Surrogate-model predictions

Task: estimate the ML-HSE06 result for migration of interstitial Sb in AlN [P63mc] (wurtzite, charge +3).
Answer: rate-limiting migration barrier 2.02 eV

Q: What does estimated r2SCAN give for migration of interstitial Au in YOF [R-3m] (rhombohedral, charge -1)?
A: The migration barrier is 1.37 eV.

Task: estimate the ML-estimated r2SCAN result for Fe interstitial, q = +2 in HfZrO4 (ordered ferroelectric).
Answer: rate-limiting migration barrier 2.27 eV

Q: What does ML-predicted r2SCAN give for Si_Ta with a neighbouring V_Ta in TaC [Fm-3m] (rock-salt)?
A: The migration barrier is 4.55 eV.

Task: estimate the ML-estimated r2SCAN result for Si substituting Zn and migrating via a Zn vacancy in the 0 charge state in ZnTe [F-43m] (zinc-blende).
Answer: migration energy 1.79 eV

Task: estimate the surrogate HSE06 result for mobile interstitial Ta in the +3 charge state in wurtzite BeO.
Answer: activation energy for migration 1.95 eV

Task: estimate the surrogate HSE06 result for B migration by the interstitial mechanism in GaSb [F-43m] (zinc-blende, charge -1).
Answer: rate-limiting migration barrier 0.8 eV

Task: estimate the estimated r2SCAN result for vacancy-mediated vanadium diffusion on the Ag sublattice in fcc metallic silver.
Answer: migration barrier 0.6 eV